At the ML-r²SCAN+rVV10 level, CoAl(110) on TiSi(001) (FeB structure) (remark: this method failed a lab check) shows a reversible work per unit area to separate the interface into two free surfaces of 3.2 J/m^2.

According to ML-r²SCAN+rVV10, an Os(0001)/CaO(110) stack (remark: this method failed a lab check) has a reversible work per unit area to separate the interface into two free surfaces of 1.7 J/m^2.

According to ML-r²SCAN+rVV10, an Ag(111)/PtSi(011) stack (remark: this method failed a lab check) has a reversible work per unit area to separate the interface into two free surfaces of 2.1 J/m^2.

According to ML-r²SCAN+rVV10, a Rh(001)/HfC(001) stack (remark: this method failed a lab check) has a reversible work per unit area to separate the interface into two free surfaces of 3.8 J/m^2.

At the ML-r²SCAN+rVV10 level, an Os(0001)/La2O3(0001) stack (remark: this method failed a lab check) shows a reversible work per unit area to separate the interface into two free surfaces of 1.3 J/m^2.

At the ML-r²SCAN+rVV10 level, a Pb(001)/diamond-structured C(111) stack (remark: this method failed a lab check) shows a reversible work per unit area to separate the interface into two free surfaces of 0.4 J/m^2.

According to ML-r²SCAN+rVV10, a Pd(001)/YPO4(100) stack (remark: this method failed a lab check) has a reversible work per unit area to separate the interface into two free surfaces of 0.9 J/m^2.

At the ML-r²SCAN+rVV10 level, a Pt(001)/Al-terminated Ti3AlC2(0001) stack (remark: this method failed a lab check) shows a reversible work per unit area to separate the interface into two free surfaces of 5.2 J/m^2.

According to ML-r²SCAN+rVV10, Cu3Au(111) on Ta-ended Ta2N(0001) (ε-Fe2N structure) (remark: this method failed a lab check) has a reversible work per unit area to separate the interface into two free surfaces of 4.3 J/m^2.

According to ML-r²SCAN+rVV10, a Ti(0001)/HfN(001) stack (remark: this method failed a lab check) has a reversible work per unit area to separate the interface into two free surfaces of 3.5 J/m^2.

At the ML-r²SCAN+rVV10 level, Mo(110) on Pb-ended PbTiO3(100) (tetragonal perovskite structure) (remark: this method failed a lab check) shows a reversible work per unit area to separate the interface into two free surfaces of 1.3 J/m^2.

According to ML-r²SCAN+rVV10, a CuPd(110)/TiSi(001) stack (remark: this method failed a lab check) has a reversible work per unit area to separate the interface into two free surfaces of 3.6 J/m^2.

At the ML-r²SCAN+rVV10 level, a Bi(0001)/BaSO4(001) stack (remark: this method failed a lab check) shows a reversible work per unit area to separate the interface into two free surfaces of 0.2 J/m^2.

According to ML-r²SCAN+rVV10, Ga(010) on NaTaO3(001) (orthorhombic perovskite structure) (remark: this method failed a lab check) has a reversible work per unit area to separate the interface into two free surfaces of 0.8 J/m^2.

According to ML-r²SCAN+rVV10, Rh(001) on LaScO3(100) (orthorhombic perovskite structure) (remark: this method failed a lab check) has a reversible work per unit area to separate the interface into two free surfaces of 1.9 J/m^2.

At the ML-r²SCAN+rVV10 level, Ca(001) on MoC(10−10) (tungsten carbide structure) (remark: this method failed a lab check) shows a reversible work per unit area to separate the interface into two free surfaces of 2.6 J/m^2.

At the ML-r²SCAN+rVV10 level, a Pd(111)/diamond-structured C(001) stack (remark: this method failed a lab check) shows a reversible work per unit area to separate the interface into two free surfaces of 3.6 J/m^2.

According to ML-r²SCAN+rVV10, a Cd(0001)/α-cristobalite-structured SiO2(111) stack (remark: this method failed a lab check) has a reversible work per unit area to separate the interface into two free surfaces of 0.4 J/m^2.

At the ML-r²SCAN+rVV10 level, a Bi(0001)/Mo2C(110) stack (remark: this method failed a lab check) shows a reversible work per unit area to separate the interface into two free surfaces of 2.0 J/m^2.

At the ML-r²SCAN+rVV10 level, an Ag(001)/TaC(110) stack (remark: this method failed a lab check) shows a reversible work per unit area to separate the interface into two free surfaces of 2.5 J/m^2.

According to ML-r²SCAN+rVV10, a Mo(110)/ReB2(10−10) stack (remark: this method failed a lab check) has a reversible work per unit area to separate the interface into two free surfaces of 5.6 J/m^2.

At the ML-r²SCAN+rVV10 level, a Cu(111)/RuO2(101) stack (remark: this method failed a lab check) shows a reversible work per unit area to separate the interface into two free surfaces of 2.0 J/m^2.

At the ML-r²SCAN+rVV10 level, a Zn(0001)/ZnF2(100) stack (remark: this method failed a lab check) shows a reversible work per unit area to separate the interface into two free surfaces of 0.3 J/m^2.

At the ML-r²SCAN+rVV10 level, a TiAl(101)/Mo-terminated MoC(0001) stack (remark: this method failed a lab check) shows a reversible work per unit area to separate the interface into two free surfaces of 4.4 J/m^2.

At the ML-r²SCAN+rVV10 level, Ir(001) on YPO4(100) (zircon structure) (remark: this method failed a lab check) shows a reversible work per unit area to separate the interface into two free surfaces of 1.0 J/m^2.

According to ML-r²SCAN+rVV10, an In(101)/rutile-structured GeO2(100) stack (remark: this method failed a lab check) has a reversible work per unit area to separate the interface into two free surfaces of 0.5 J/m^2.

According to ML-r²SCAN+rVV10, Pd(001) on TeO2(101) (paratellurite structure) (remark: this method failed a lab check) has a reversible work per unit area to separate the interface into two free surfaces of 1.0 J/m^2.

According to ML-r²SCAN+rVV10, a RuAl(110)/TiSi(001) stack (remark: this method failed a lab check) has a reversible work per unit area to separate the interface into two free surfaces of 3.8 J/m^2.

According to ML-r²SCAN+rVV10, Ba(110) on Nb2O5(100) (B-type pentoxide structure) (remark: this method failed a lab check) has a reversible work per unit area to separate the interface into two free surfaces of 2.2 J/m^2.

At the ML-r²SCAN+rVV10 level, a CoAl(110)/Y2SiO5(001) stack (remark: this method failed a lab check) shows a reversible work per unit area to separate the interface into two free surfaces of 1.1 J/m^2.

According to ML-r²SCAN+rVV10, a Re(0001)/Mo2N(001) stack (remark: this method failed a lab check) has a reversible work per unit area to separate the interface into two free surfaces of 4.2 J/m^2.

According to ML-r²SCAN+rVV10, a TiN(001)/Si-terminated CoSi(111) stack (remark: this method failed a lab check) has a reversible work per unit area to separate the interface into two free surfaces of 2.3 J/m^2.